Machine-learning estimates, not calculations

| formula | functional | remark | work per unit area to separate the interface into two free surfaces [J m⁻²] |
|---|---|---|---|
| Nb₃Al₂C(100) [P4₁32] with a Li(110) [Im3̄m] overlayer | ML-r²SCAN+rVV10 | - | 2.3 |
| SrAgP(101̄4) [P6₃/mmc] with a Ta(110) [Im3̄m] overlayer | ML-r²SCAN+rVV10 | this method failed a lab check: work of separation | 2.3 |
| Ba₂PbO₄(001) [I4/mmm] with a P(010) [Cmce] overlayer | ML-r²SCAN+rVV10 | - | 0.6 |
| I4/mcm Zr2Ni(110) on Pm-3m HoHg(110) | ML-r²SCAN+rVV10 | - | 2.8 |
| F-43m YPtSb(110) on P3121 BiPO4(10-10) | ML-r²SCAN+rVV10 | - | 1.6 |
| F-43m TiCoSb(110) on Cmm2 V2MoO8(010) | ML-r²SCAN+rVV10 | - | 2.6 |
| BaNb₄O₆(100) [P4/mmm] with a NbRu(101) [P4/mmm] overlayer | ML-r²SCAN+rVV10 | - | 3.6 |
| Ru(0001) [P6₃/mmc] with a TiW(111) [Fd3̄m] [bcc (111)] overlayer | ML-r²SCAN+rVV10 | - | 5.1 |
| BiAlO₃(112̄0) [R3c] with a VRh₃(110) [Pm3̄m] overlayer | ML-r²SCAN+rVV10 | this method failed a lab check: work of separation | 3.4 |
| NdSe₂(100) [P2₁/c] with a Ba₂Nb₅O₉(001) [P4/mmm] overlayer | ML-r²SCAN+rVV10 | this method failed a lab check: work of separation | 1.4 |
| WS₂(0001) [P6₃/mmc] with a Bi₂Te₂S(0001) [R3̄m] overlayer | ML-r²SCAN+rVV10 | - | 0.3 |
| Pnma Ru2Si(010) on Fm-3m HfB12(110) | ML-r²SCAN+rVV10 | - | 4.9 |